Compound, Space group, Functional, Remark, Highest Γ-point phonon frequency [1/cm]
Ca₂GdTaO₆, P2₁, ML-DFT (r2SCAN), without LO-TO splitting, 784
ZnGaON, Pmc2₁, ML-DFT (r2SCAN), without LO-TO splitting, 701
MgC₂S₂O₆F₆ (Mg(OTf)2), R3̄, ML-r2SCAN+rVV10, without LO-TO splitting, 1274
Ba3AlGaP4, P3, ML-r2SCAN+rVV10, without LO-TO splitting, 397
Ag₃CuO₆, P1, ML-r2SCAN+U, without LO-TO splitting, 634
K3Ba3GaP4, P63mc, ML-r2SCAN+rVV10, without LO-TO splitting, 291
AgBr (silver monobromide), P6₃mc, ML-DFT (r2SCAN), without LO-TO splitting, 140
K₆Sr₃Ce₃Se₄S₈, P3̄m1, ML-r2SCAN+rVV10, without LO-TO splitting, 286
Ca₂CuRh₃O₈, Cm, ML-DFT (r2SCAN), without LO-TO splitting, 612
MnSnSiO6, P321, ML-r2SCAN+U, without LO-TO splitting, 850
MgGa₂Te₃S, P1, ML-r2SCAN+rVV10, without LO-TO splitting, 337
ordered Zn₀.₄Cd₀.₄Hg₀.₂Te₀.₂S₀.₈, I4̄m2, ML-r2SCAN+rVV10, without LO-TO splitting, 313